Estimates for ideal, clean interfaces

Ti2O(10-10) deposited on TiO2(100) [P4_2/mnm]
functional: estimated r2SCAN+rVV10
remark: this method failed a lab check: work of separation
work of interfacial separation: 4.5 J/m^2

Im-3m Fe(100) on Cmcm Pd3Te2(010)
functional: estimated r2SCAN+rVV10
work of interfacial separation: 3.2 J/m^2

Mg2Sn(111) deposited on GaAs(110)
functional: estimated r2SCAN+rVV10
work of interfacial separation: 0.7 J/m^2

P-3m1 Ti2O(01-11) on P4/mmm MnPt(001)
functional: estimated r2SCAN+rVV10
work of interfacial separation: 3.4 J/m^2

I4/mcm CuAl2(211) on Fm-3m Ag(110)
functional: estimated r2SCAN+rVV10
work of interfacial separation: 2.2 J/m^2

CuZn(110) on SiO2(111) (α-cristobalite structure)
functional: estimated r2SCAN+rVV10
remark: this method failed a lab check: a work of adhesion's change between two substrates
work of separation (WoS): 0.6 J/m^2

TiGe2(111) deposited on VB2(10-11)
functional: estimated r2SCAN+rVV10
work of interfacial separation: 2.2 J/m^2

tetragonal HfO2(100) deposited on TiCoSb(110)
functional: estimated r2SCAN+rVV10
work of interfacial separation: 1.8 J/m^2

Ta2C(10-10) deposited on BaCu2Se2(001)
functional: estimated r2SCAN+rVV10
remark: this method failed a lab check: work of separation
work of interfacial separation: 3.5 J/m^2

P63/mmc NbSe2(0001) on P63/mmc BaAgP(0001)
functional: estimated r2SCAN+rVV10
remark: this method failed a lab check: work of separation
work of interfacial separation: 0.9 J/m^2

Pd(111) deposited on ScS(100)
functional: estimated r2SCAN+rVV10
work of interfacial separation: 2.9 J/m^2

hexagonal NbN(10-12) deposited on SnTe(100)
functional: estimated r2SCAN+rVV10
remark: this method failed a lab check: work of separation
work of interfacial separation: 2.4 J/m^2

hexagonal NbN(10-10) deposited on PtGe2(101)
functional: estimated r2SCAN+rVV10
work of interfacial separation: 1.5 J/m^2

Cmcm BaPd(111) on Pnma ZrPtGe(001)
functional: estimated r2SCAN+rVV10
work of interfacial separation: 2.2 J/m^2

GeSe(100) deposited on KAuO2(001)
functional: estimated r2SCAN+rVV10
work of interfacial separation: 0.3 J/m^2

P4/nmm Ta2Se(001) on Cmce P(010)
functional: estimated r2SCAN+rVV10
remark: this method failed a lab check: work of separation
work of interfacial separation: 0.4 J/m^2

V(110) deposited on Li2CeP2(0001)
functional: estimated r2SCAN+rVV10
remark: this method failed a lab check: work of separation
work of interfacial separation: 2.3 J/m^2

RuAl(110) deposited on AcH2(111)
functional: estimated r2SCAN+rVV10
work of interfacial separation: 2.4 J/m^2

Hf3Ge2(110) deposited on Ni3Si(100)
functional: estimated r2SCAN+rVV10
work of interfacial separation: 4.6 J/m^2

NbTe2(10-1) deposited on BiOF(001)
functional: estimated r2SCAN+rVV10
remark: this method failed a lab check: work of separation
work of interfacial separation: 0.2 J/m^2

R-3m MoB2(10-11) on P4/nmm ZrSiSe(001)
functional: estimated r2SCAN+rVV10
work of interfacial separation: 1.7 J/m^2

TlI(010) deposited on AlWO4(20-1)
functional: estimated r2SCAN+rVV10
work of interfacial separation: 0.3 J/m^2

Sc5Ge3(10-10) deposited on Mo(111)
functional: estimated r2SCAN+rVV10
work of interfacial separation: 3.6 J/m^2

CdSnAs2(100) deposited on RuAs2(101)
functional: estimated r2SCAN+rVV10
work of interfacial separation: 1.4 J/m^2